Surrogate-model predictions for known or invented materials.

With ML-r²SCAN+U, we obtain for the (010) face of orthorhombic InMoO₄ (indium molybdenum oxide) in Cmmm (from the bulk band edges) an ionisation energy of 6.3 eV.
With ML-HSE06, we obtain for the (110) face of monoclinic Cu₂TiS₃ (copper titanium sulfide) in C2/m (from the bulk band edges) an ionisation energy of 5.8 eV.
With ML-r²SCAN with HSE06 band edges, we obtain for C at the N position in cubic Ca₃BiN (calcium bismuth nitride) in Pm-3m (remark: further charges may be stable) a (0/+1) defect level above the top of the valence band of 0.1 eV.
Calculations on amorphous Al₃₉Ag₃₃Te₁₅Se₁₃ with ML-r²SCAN with HSE06's shift (remark: a learned potential made the glass; this method failed a lab check) yield a predicted band gap energy by the Tauc method of 1.6 eV.
Calculations on the (101) face of tetragonal Li₃SnGe₂ (lithium tin germanide) in I4₁/a with ML-RPBE yield a RPBE-calculated hydrogen adsorption energy ΔE_H* of -0.1 eV.
With ML-r2SCAN, we obtain for Mn3Ni3O10 in Cmcm an incompressibility of 174 GPa.
Calculations on amorphous Al45As45La10 oxide with ML-r2SCAN (remark: a learned potential made the glass) yield a form. energy of -2.7 eV/atom.
With ML-HSE06 + SOC, we obtain for In₀.₃₁₂₅Ga₀.₆₈₇₅As₀.₃₁₂₅Sb₀.₆₈₇₅/In₀.₇₅Ga₀.₂₅As grown on Al₀.₃₇₅Ga₀.₆₂₅Sb(001) (remark: this method failed a lab check) a valence band step from In₀.₇₅Ga₀.₂₅As to In₀.₃₁₂₅Ga₀.₆₈₇₅As₀.₃₁₂₅Sb₀.₆₈₇₅ of 0.4 eV.